Sr₃Ag₃Sn₃Pt₂ (space group P6₃/m) / ML-r2SCAN meta-GGA / Drude plasma frequency: 3.00 eV
Y₂Zn₁₇Ge₂Pd₂Rh (space group Pm) / ML-r2SCAN meta-GGA / Drude plasma frequency: 3.71 eV
Ba₄FAg₄ (space group C2/m) / ML-r2SCAN meta-GGA / Drude plasma frequency: 2.49 eV
La₇Rh₄Pd (space group Cm) / ML-r2SCAN meta-GGA / Drude plasma frequency: 2.47 eV
Hf₃CTe₃ (space group P2₁/m) / ML-r2SCAN meta-GGA / Drude plasma frequency: 2.24 eV
Ba₂Ni₃In₄Al (space group P4̄m2) / ML-r2SCAN meta-GGA / Drude plasma frequency: 3.75 eV
Ho₈MgGa₃ (space group P6₃/mmc) / ML-r2SCAN meta-GGA / Drude plasma frequency: 1.73 eV
Rb₆Mg₁₂TlO₁₂ (space group R3̄m) / ML-r2SCAN meta-GGA / intraband plasma energy at the r2SCAN level: 1.91 eV
Ta₄Au₄C₃ (space group R3̄m) / ML-r2SCAN meta-GGA / Drude plasma frequency: 4.52 eV
LaNi₄Ir (space group Cmmm) / ML-r2SCAN meta-GGA / Drude plasma frequency: 3.84 eV
Nb₁₂In₃Sb (space group Pmmm) / ML-r2SCAN meta-GGA / Drude plasma frequency: 2.97 eV
LaRuZnIn₂ (space group I4̄m2) / ML-r2SCAN meta-GGA / Drude plasma frequency: 3.88 eV
TiRhP (space group P-31c) / ML-r2SCAN meta-GGA / Drude plasma frequency: 1.57 eV
La₇ZrNi₇Ge₁₁ (space group Cmcm) / ML-r2SCAN meta-GGA / Drude plasma frequency: 2.12 eV
Y₅NbC₂F₈ (space group P3) / ML-r2SCAN meta-GGA / Drude plasma frequency: 1.15 eV
Y₂Mn₂Si₃PRh₄ (space group F4̄3m) / ML-r2SCAN meta-GGA / Drude plasma frequency: 2.40 eV